# ML estimates for real and hypothetical materials

ML-r²SCAN with HSE06 band edges run on Mg2Cu/β-Ga2O3(001) stack (remark: this method failed a lab check) finished: n-type SBH = -0.03 eV
ML-r²SCAN with HSE06 band edges run on HfRh/GaN(000-1) stack (remark: this method failed a lab check) finished: n-type SBH = 0.75 eV
ML-r²SCAN with HSE06 band edges run on Yb3Si5 on H-terminated diamond(111) (remark: this method failed a lab check) finished: n-type SBH = 3.96 eV
ML-r²SCAN with HSE06 band edges run on CuAl/6H-SiC(0001) stack (remark: this method failed a lab check) finished: n-type SBH = 1.19 eV
ML-r²SCAN with HSE06 band edges run on AuZn/AlGaN2(000-1) stack (remark: this method failed a lab check) finished: n-type SBH = 2.60 eV
ML-r²SCAN with HSE06 band edges run on Pt3Pb/ZnO(10-10) stack (remark: this method failed a lab check) finished: n-type SBH = 0.30 eV
ML-r²SCAN with HSE06 band edges run on PtSn on β-Ga2O3(100) (remark: this method failed a lab check) finished: n-type SBH = 0.60 eV
ML-r²SCAN with HSE06 band edges run on V2C/AlGaN2(10-10) stack (remark: this method failed a lab check) finished: n-type SBH = 1.50 eV
ML-r²SCAN with HSE06 band edges run on Os/GaN(10-10) stack (remark: this method failed a lab check) finished: n-type SBH = 1.33 eV
ML-r²SCAN with HSE06 band edges run on Re/ZnO(0001) stack (remark: this method failed a lab check) finished: n-type SBH = -0.23 eV
ML-r²SCAN with HSE06 band edges run on V3Sb/β-Ga2O3(001) stack (remark: this method failed a lab check) finished: n-type SBH = 0.11 eV
ML-r²SCAN with HSE06 band edges run on HfB2/InGaP2(001) stack (remark: this method failed a lab check) finished: n-type SBH = 0.71 eV
ML-r²SCAN with HSE06 band edges run on Ni4B3/InP(100) stack (remark: this method failed a lab check) finished: n-type SBH = 0.36 eV
ML-r²SCAN with HSE06 band edges run on YIn/Ga2AsSb(001) stack (remark: this method failed a lab check) finished: n-type SBH = -0.17 eV
ML-r²SCAN with HSE06 band edges run on ScNi2Ga/diamond(110) stack (remark: this method failed a lab check) finished: n-type SBH = 4.21 eV
ML-r²SCAN with HSE06 band edges run on Pd3Pb on Si(001) (remark: this method failed a lab check) finished: n-type SBH = 0.59 eV
ML-r²SCAN with HSE06 band edges run on Hf2Pd on Si(111) (remark: this method failed a lab check) finished: n-type SBH = 0.33 eV
ML-r²SCAN with HSE06 band edges run on Ti5Sn3/β-Ga2O3(010) stack (remark: this method failed a lab check) finished: n-type SBH = 0.13 eV
ML-r²SCAN with HSE06 band edges run on LaSi2 on AlGaN2(0001) (remark: this method failed a lab check) finished: n-type SBH = 0.81 eV
ML-r²SCAN with HSE06 band edges run on IrSn2 on ZnO(0001) (remark: this method failed a lab check) finished: n-type SBH = -0.33 eV
ML-r²SCAN with HSE06 band edges run on IrGe/AlGaN2(0001) stack (remark: this method failed a lab check) finished: n-type SBH = 2.02 eV
ML-r²SCAN with HSE06 band edges run on CaSi2/CdZnTe2(110) stack (remark: this method failed a lab check) finished: n-type SBH = 0.27 eV
ML-r²SCAN with HSE06 band edges run on VPt3 on GaSb(001) (remark: this method failed a lab check) finished: n-type SBH = 0.45 eV
ML-r²SCAN with HSE06 band edges run on ZrRh3/Si(110) stack (remark: this method failed a lab check) finished: n-type SBH = 0.59 eV
ML-r²SCAN with HSE06 band edges run on TaMoN/3C-SiC(100) stack (remark: this method failed a lab check) finished: n-type SBH = 0.46 eV
ML-r²SCAN with HSE06 band edges run on AuCu on SiGe(110) (remark: this method failed a lab check) finished: n-type SBH = 0.77 eV
ML-r²SCAN with HSE06 band edges run on ScRu/6H-SiC(000-1) stack (remark: this method failed a lab check) finished: n-type SBH = 1.65 eV
ML-r²SCAN with HSE06 band edges run on Zr3Ir/Si(111) stack (remark: this method failed a lab check) finished: n-type SBH = 0.28 eV
ML-r²SCAN with HSE06 band edges run on YZn3/AlGaSb2(110) stack (remark: this method failed a lab check) finished: n-type SBH = 0.33 eV
ML-r²SCAN with HSE06 band edges run on RhSn on H-terminated diamond(001) (remark: this method failed a lab check) finished: n-type SBH = 4.91 eV
ML-r²SCAN with HSE06 band edges run on HfGa3/AlSb(001) stack (remark: this method failed a lab check) finished: n-type SBH = 0.95 eV
ML-r²SCAN with HSE06 band edges run on ScIr2/3C-SiC(110) stack (remark: this method failed a lab check) finished: n-type SBH = 0.64 eV